compound, space group, case, method, remark, result
Sr2HoNbO6, Fm-3m, O_i, ML-r²SCAN with HSE06 band edges, further charges may be stable; 4f levels left out, (1+/0) donor level above the valence band 0.9 eV
Ca2CoSbO6, Fm-3m, "(311) surface, from the bulk band edges", ML-r²SCAN+U, -, ionization energy 6.0 eV
Tl4PuO5, R3m, "vacancy-mediated Tl self-diffusion, ion charge: 2, path: the easiest", ML-r²SCAN on a learned potential's paths, -, diffusion barrier 0.5 eV
TmNiSb4, Pbam, (211) surface, ML-DFT (r2SCAN), -, γ_surf 0.6 J/m²
Ca2Ga5BiAs8P4, P21, -, ML-r²SCAN+rVV10, -, hole effective mass mh* 0.6 m_0
(001) Fe2V4ZnGa surface, P4/mmm, -, ML-DFT (r2SCAN), -, E_vac − EF 4.2 eV
"film of CdPt on Al2O3, with 7 interfacial O atoms per nm²", -, -, ML-DFT (r2SCAN), a learned potential made the glass, unrelaxed W_sep 2.7 J/m²
"interface of SrSnxTi1−xO3 (x = 0.5) with La0.5Bi0.5In0.5Lu0.5O3, strained to AgTa0.75Nb0.25O3 (001)", -, -, an ML model of a dielectric-dependent hybrid+SOC, this method failed a lab check, barrier height for holes going from SrSn0.5Ti0.5O3 to La0.5Bi0.5In0.5Lu0.5O3 -1.3 eV
non-crystalline Si0.79Ge0.21, -, -, ML-DFT (r2SCAN), a learned potential made the glass, static relative permittivity εr 15
BaTiF6(10-10) [R-3m]/GdTaO4(010) [P2/c] heterojunction, -, -, ML-r²SCAN+rVV10 with HSE06 band edges, 4f levels left out, barrier height for holes going from BaTiF6 to GdTaO4 -2.6 eV
Y4Ga3Ge3, P-62m, -, ML-DFT (r2SCAN), -, modulus of elasticity in shear 51 GPa
(213) Cr5Ge3 surface, I4/mcm, -, an ML model of the study of adsorption in HSE06+D4 (starting from r²SCAN's structures), -, HSE06+D4 adsorption energy of hydrogen -0.6 eV
"film of Sb3Y on ZrO2, with 7 interfacial O atoms per nm²", -, -, ML-DFT (r2SCAN), a learned potential made the glass, unrelaxed W_sep 3.4 J/m²
Al2ZrN3, P3m1, "neutral V_N, N-rich", ML-DFT (r2SCAN), -, energy of formation 3.8 eV
RaS2, C2/c, (33-1) surface, ML-r²SCAN+rVV10, -, ionization energy 4.5 eV
Cs2Na3TbF8, Pnma, -, ML-hybrid DFT (HSE06), -, high-frequency relative permittivity 2.1
Mg2SnSiAs4, I-4, "O_Sn, in the growth that favours it most", ML-r²SCAN+rVV10 with HSE06 band edges, further charges may be stable, midgap formation energy 3.5 eV
Ca4HfNb3N8, R-3m, -, ML-DFT (r2SCAN), -, ωp 4.3 eV
ScTiN, P-3, -, ML-DFT (r2SCAN), -, Drude plasma frequency calculated with r2SCAN 2.4 eV
yttrium oxycyanamide (Y2O2(CN2)), P-3m1, -, ML-DFT (r2SCAN), without LO-TO splitting, highest phonon wavenumber at q = 0 (without LO–TO splitting) 2150 cm⁻¹
Ti5Si3(10-10) [P6_3/mcm] on top of K3Sb(10-10) [P6_3/mmc], -, -, ML-r²SCAN+rVV10 with HSE06 band edges, this method failed a lab check, electron Schottky barrier -0.3 eV
(001) NaCuZnO3 surface, P2_1/m, from the bulk band edges, ML-hybrid DFT (HSE06), -, ionization energy 5.3 eV
RbK2Tl3I6, C2/m, -, ML-r²SCAN+rVV10, -, average electron effective mass 0.5 m_0
RbPaF6, Cmme, -, ML-r²SCAN0, -, E_form -3.9 eV atom⁻¹